an ML model of a dielectric-dependent hybrid+SOC predicts that YLuO3/SrTi0.25Hf0.75O3, (001) orientation, at the in-plane lattice constant of LaScO3 (remark: this method failed a lab check) has an electron barrier from the first layer into the second of -2.15 eV.
an ML model of a dielectric-dependent hybrid+SOC gives SrSnO3/LaScO3 on BaSnO3(001) (remark: this method failed a lab check) an electron barrier from the first layer into the second of 2.63 eV.
an ML model of a dielectric-dependent hybrid+SOC predicts that SrHfO3/Pb0.5Ba0.5TiO3, (001) orientation, at the in-plane lattice constant of BaSnO3 (remark: this method failed a lab check) has an electron barrier from the first layer into the second of -2.55 eV.
an ML model of a dielectric-dependent hybrid+SOC gives β-Al0.25In0.25Ga1.5O3/β-Al1.5Ga0.5O3 on β-Al0.25Ga1.75O3(001) (remark: this method failed a lab check) an electron barrier from the first layer into the second of 1.29 eV.
an ML model of a dielectric-dependent hybrid+SOC predicts that KNb0.75Ta0.25O3/KSb0.75Ta0.25O3, (001) orientation, at the in-plane lattice constant of NdScO3 (remark: this method failed a lab check) has an electron barrier from the first layer into the second of -0.52 eV.
an ML model of a dielectric-dependent hybrid+SOC predicts that β-Al1.5In0.5O3/β-Al0.5Ga1.5O3 on β-Al0.5Ga1.5O3(001) (remark: this method failed a lab check) has an electron barrier from the first layer into the second of -0.37 eV.
an ML model of a dielectric-dependent hybrid+SOC gives Pb0.5Ba0.5HfO3/LaLu0.75Al0.25O3, (001) orientation, at the in-plane lattice constant of GdScO3 (remark: this method failed a lab check) an electron barrier from the first layer into the second of 2.54 eV.
an ML model of a dielectric-dependent hybrid+SOC predicts that PbTi0.75Zr0.25O3/SrSn0.25Hf0.75O3, (001) orientation, at the in-plane lattice constant of SrTiO3 (remark: this method failed a lab check) has an electron barrier from the first layer into the second of 2.80 eV.
an ML model of a dielectric-dependent hybrid+SOC gives La0.5Y0.5Al0.75In0.25O3/PbSnO3, (001) orientation, at the in-plane lattice constant of La0.5Bi0.5ScO3 (remark: this method failed a lab check) an electron barrier from the first layer into the second of -2.68 eV.
an ML model of a dielectric-dependent hybrid+SOC predicts that β-In0.5Ga1.5O3/β-Al1.25In0.5Ga0.25O3 on β-Al0.75In0.5Ga0.75O3(−201) (remark: this method failed a lab check) has an electron barrier from the first layer into the second of 0.74 eV.
an ML model of a dielectric-dependent hybrid+SOC predicts that NaNbO3/CaGe0.5Zr0.5O3, (001) orientation, at the in-plane lattice constant of SrTiO3 (remark: this method failed a lab check) has an electron barrier from the first layer into the second of 2.80 eV.
an ML model of a dielectric-dependent hybrid+SOC predicts that BaSn0.75Hf0.25O3/PbSnO3, (001) orientation, at the in-plane lattice constant of BaSnO3 (remark: this method failed a lab check) has an electron barrier from the first layer into the second of -0.60 eV.
an ML model of a dielectric-dependent hybrid+SOC gives Sr0.5Ca0.5Hf0.75Sn0.25O3/BiYO3 on KTaO3(001) (remark: this method failed a lab check) an electron barrier from the first layer into the second of -1.42 eV.
an ML model of a dielectric-dependent hybrid+SOC gives CaSnO3/Ca0.5Ba0.5ZrO3, (001) orientation, at the in-plane lattice constant of SrTiO3 (remark: this method failed a lab check) an electron barrier from the first layer into the second of 0.81 eV.
an ML model of a dielectric-dependent hybrid+SOC predicts that β-AlGaO3/β-Ga1.25Al0.75O3, (010) orientation, at the in-plane lattice constant of β-Al0.25Ga1.75O3 (remark: this method failed a lab check) has an electron barrier from the first layer into the second of -0.32 eV.
an ML model of a dielectric-dependent hybrid+SOC gives PbTiO3/K0.5Na0.5Ta0.5Nb0.5O3, (001) orientation, at the in-plane lattice constant of SrTiO3 (remark: this method failed a lab check) an electron barrier from the first layer into the second of -0.11 eV.
an ML model of a dielectric-dependent hybrid+SOC gives CaTiO3/Sr0.5Pb0.5SnO3 on LaScO3(001) (remark: this method failed a lab check) an electron barrier from the first layer into the second of 0.07 eV.
an ML model of a dielectric-dependent hybrid+SOC gives Ca0.5Sr0.5TiO3/Ba0.5Ca0.5Sn0.75Ti0.25O3, (001) orientation, at the in-plane lattice constant of GdScO3 (remark: this method failed a lab check) an electron barrier from the first layer into the second of 0.78 eV.
an ML model of a dielectric-dependent hybrid+SOC predicts that β-Al0.5In0.25Ga1.25O3/β-Al1.25In0.25Ga0.5O3, (010) orientation, at the in-plane lattice constant of β-AlIn0.25Ga0.75O3 (remark: this method failed a lab check) has an electron barrier from the first layer into the second of 0.53 eV.
an ML model of a dielectric-dependent hybrid+SOC gives PbHfO3/SrGeO3, (001) orientation, at the in-plane lattice constant of SrTiO3 (remark: this method failed a lab check) an electron barrier from the first layer into the second of -1.78 eV.
an ML model of a dielectric-dependent hybrid+SOC gives SrSnO3/YLu0.25In0.75O3, (001) orientation, at the in-plane lattice constant of KTaO3 (remark: this method failed a lab check) an electron barrier from the first layer into the second of 1.72 eV.
an ML model of a dielectric-dependent hybrid+SOC predicts that BiGaO3/Pb0.5Ba0.5HfO3, (001) orientation, at the in-plane lattice constant of SrTiO3 (remark: this method failed a lab check) has an electron barrier from the first layer into the second of 0.43 eV.
an ML model of a dielectric-dependent hybrid+SOC predicts that NaSb0.5Ta0.5O3/BiSc0.25Al0.75O3, (001) orientation, at the in-plane lattice constant of LSAT (remark: this method failed a lab check) has an electron barrier from the first layer into the second of -1.02 eV.
an ML model of a dielectric-dependent hybrid+SOC predicts that SrZr0.5Sn0.5O3/BaHf0.75Ti0.25O3 on Ba0.5Sr0.5ZrO3(001) (remark: this method failed a lab check) has an electron barrier from the first layer into the second of -1.72 eV.
an ML model of a dielectric-dependent hybrid+SOC gives CaTi0.25Sn0.75O3/Sr0.5Ba0.5TiO3, (001) orientation, at the in-plane lattice constant of YInO3 (remark: this method failed a lab check) an electron barrier from the first layer into the second of -1.08 eV.
an ML model of a dielectric-dependent hybrid+SOC predicts that BiLuO3/SrSnO3, (001) orientation, at the in-plane lattice constant of SrZrO3 (remark: this method failed a lab check) has an electron barrier from the first layer into the second of -1.12 eV.
an ML model of a dielectric-dependent hybrid+SOC gives LaGa0.25Al0.75O3/SrGe0.5Hf0.5O3, (001) orientation, at the in-plane lattice constant of KTaO3 (remark: this method failed a lab check) an electron barrier from the first layer into the second of 0.99 eV.
an ML model of a dielectric-dependent hybrid+SOC gives LaScO3/KTaO3 on PbTi0.5Ge0.5O3(001) (remark: this method failed a lab check) an electron barrier from the first layer into the second of -2.64 eV.
an ML model of a dielectric-dependent hybrid+SOC gives AgNbO3/LaAl0.25Sc0.75O3 on YLuO3(001) (remark: this method failed a lab check) an electron barrier from the first layer into the second of 3.25 eV.
an ML model of a dielectric-dependent hybrid+SOC predicts that β-In0.25Al0.75GaO3/β-Al0.25In0.5Ga1.25O3, (001) orientation, at the in-plane lattice constant of β-Al0.75In0.25GaO3 (remark: this method failed a lab check) has an electron barrier from the first layer into the second of -0.62 eV.
an ML model of a dielectric-dependent hybrid+SOC gives KTaO3/SrZrO3, (001) orientation, at the in-plane lattice constant of YScO3 (remark: this method failed a lab check) an electron barrier from the first layer into the second of 1.85 eV.
an ML model of a dielectric-dependent hybrid+SOC gives LaGaO3/KTa0.25Sb0.75O3 on SrHf0.5Ti0.5O3(001) (remark: this method failed a lab check) an electron barrier from the first layer into the second of -3.09 eV.